Values estimated by a neural network for possibly hypothetical materials (not calculations).

NiAg2 (space group Pnma) by ML-r²SCAN, quasi-harmonic to first order → r2SCAN-calculated average linear thermal expansivity at T = 300 K 17.7 ppm/K
ThReC2 (space group Pnma) by ML-r²SCAN, quasi-harmonic to first order → r2SCAN-calculated average linear thermal expansivity at T = 300 K 5.5 ppm/K
Ti6Cu7Al16 (space group Fm-3m) by ML-r²SCAN, quasi-harmonic to first order → r2SCAN-calculated average linear thermal expansivity at T = 300 K 11.2 ppm/K
NiHfO3 (space group R-3) by ML-r2SCAN meta-GGA → αV/3 at 300 K 7.1 ppm/K
holmium diboride (space group P6/mmm) by ML-r2SCAN meta-GGA → αV/3 at 300 K 6.5 ppm/K
FeMoO5 (space group P4/n) by ML-r²SCAN+U+rVV10 → αV/3 at 300 K 18.4 ppm/K
La16Ru4Pt3Au9 (space group Pmm2) by ML-r2SCAN meta-GGA → αV/3 at 300 K 10.7 ppm/K
MgFe4Os2O14 (space group P4mm) by ML-r2SCAN meta-GGA → αV/3 at 300 K 6.4 ppm/K
Cr5B (space group Pmmm) by ML-r2SCAN meta-GGA → αV/3 at 300 K 9.3 ppm/K
Sc3PN2 (space group Immm) by ML-r²SCAN, quasi-harmonic to first order → r2SCAN-calculated average linear thermal expansivity at T = 300 K 8.6 ppm/K
Al9Cr3W2O24 (space group C2/c) by ML-r²SCAN+rVV10 → αV/3 at 300 K 4.7 ppm/K
ScFe6Si4 (space group P1) by ML-r2SCAN meta-GGA → αV/3 at 300 K 9.4 ppm/K
CoRh2Se4 (space group Fd-3m) by ML-r²SCAN+rVV10, quasi-harmonic to first order → r2SCAN-calculated average linear thermal expansivity at T = 300 K 7.5 ppm/K
Ca2LaAl6Zn2Pd2 (space group P3m1) by ML-r²SCAN, quasi-harmonic to first order → r2SCAN-calculated average linear thermal expansivity at T = 300 K 13.8 ppm/K
HfTiN (space group I41md) by ML-r²SCAN, quasi-harmonic to first order → r2SCAN-calculated average linear thermal expansivity at T = 300 K 5.2 ppm/K
Sr9Lu12Zr2Sn6O43 (space group P-1) by ML-r2SCAN meta-GGA → αV/3 at 300 K 7.3 ppm/K